Neural-network predictions (not first-principles results)

ML-r²SCAN run on Cr2W (No. 227) finished: E_form = 0.25 eV atom⁻¹